crystal & symmetry & theory & remark & predicted least direct gap with spin-orbit coupling [eV] \\
\hline
ordered Cs$_{1.75}$K$_{0.25}$RbYI$_6$ & P2$_1$/c, monoclinic & ML-r2SCAN+rVV10 & - & 3.2 \\
K2LaTiTlSe5 & P21 & ML-r2SCAN+rVV10 & - & 2.1 \\
CsCa$_2$Cl$_5$ & I4/mcm, tetragonal & ML-r2SCAN+rVV10 & - & 5.6 \\
C$_9$H$_{13}$CuIN$_9$In$_3$ & P$\bar{1}$, triclinic & ML-r2SCAN+rVV10 & - & 1.8 \\
BaLi$_2$GeS$_4$ & C222$_1$, orthorhombic & ML-DFT (r2SCAN) & - & 2.8 \\
ScNbCo$_2$Sb$_2$ & P2, monoclinic & ML-hybrid DFT (HSE06) & - & 1.5 \\
BaUZrO$_6$ & P$\bar{3}$1c, trigonal & ML-hybrid DFT (HSE06) & - & 3.9 \\
K$_5$AgSb$_2$ & R$\bar{3}$m, rhombohedral & ML-hybrid DFT (HSE06) & - & 1.5 \\
Zr$_2$Pt$_2$CuBi & I$\bar{4}$2d, tetragonal & ML-DFT (r2SCAN) & - & 0.8 \\
Sr$_3$TeS$_2$ & P$\bar{3}$m1, trigonal & ML-r2SCAN+rVV10 & - & 2.3 \\
CsAlIn$_2$Sb$_5$ & C2/c, monoclinic & ML-GW (G₀W₀@r2SCAN) & - & 1.0 \\
Ba3O2Se & Immm & ML-hybrid DFT (HSE06) & - & 2.9 \\
RbTaSe$_2$ & P6$_3$/mmc, hexagonal & ML-hybrid DFT (HSE06) & - & 1.3 \\
ordered Al$_{0.5}$In$_{0.5}$Te$_{0.5}$S$_{0.5}$ & Cc, monoclinic & ML-r2SCAN+rVV10 & - & 1.5 \\
Cu$_2$CdSiS$_4$ & I$\bar{4}$2m, tetragonal & ML-GW (G₀W₀@r2SCAN) & - & 1.8 \\
Ce19U3Pb2O51 & Cmce & ML-DFT (r2SCAN) & - & 1.6 \\
K$_3$Mg$_3$Sc$_4$BeTlO$_{12}$ & Pc, monoclinic & ML-hybrid DFT (HSE06) & - & 4.3 \\
FrK2GaP7 & P1 & ML-hybrid DFT (HSE06) & - & 2.2 \\
C6H16Br2N2Pt & C2/c & ML-hybrid DFT (HSE06) & - & 3.8 \\
ordered ZnSb$_{0.5}$As$_{0.5}$ & Pca2$_1$, orthorhombic & ML-r2SCAN+rVV10 & - & 0.6 \\
Bi$_3$LuO$_6$ & Cmc2$_1$, orthorhombic & ML-GW (G₀W₀@r2SCAN) & - & 3.3 \\
TlYIn$_2$Br$_6$ & R3, rhombohedral & ML-r2SCAN+rVV10 & - & 3.1 \\
NdPm$_{3}$La$_{2}$F$_{18}$ & P321 & ML-hybrid DFT (HSE06) & 4f levels left out & 8.8 \\
Ga$_2$HfTeO$_8$ & Cmmm, orthorhombic & ML-hybrid DFT (HSE06) & - & 3.3 \\
CoSnTeS & I2$_1$2$_1$2$_1$, orthorhombic & ML-GW (G₀W₀@HSE06) & - & 0.9 \\
ordered SrSe$_{0.5}$S$_{0.5}$ & R$\bar{3}$m, rhombohedral & ML-hybrid DFT (HSE06) & - & 3.7 \\
Sn3TeSeS & P21/m & ML-hybrid DFT (HSE06) & - & 0.9 \\
C$_5$H$_7$N$_5$O$_2$S & P2$_1$/c, monoclinic & ML-DFT (r2SCAN) & - & 3.5 \\
BaCdSbH & P4/nmm, tetragonal & ML-r2SCAN+rVV10 & - & 0.4 \\
Cr$_6$GePb$_2$Se$_{12}$ & I$\bar{4}$, tetragonal & ML-r2SCAN+rVV10 & - & 0.6 \\
Be$_2$PoO & I$\bar{4}$2d, tetragonal & ML-hybrid DFT (HSE06) & - & 1.6 \\
Ga2SnTe4 & Cccm & ML-r2SCAN+rVV10 & - & 0.8 \\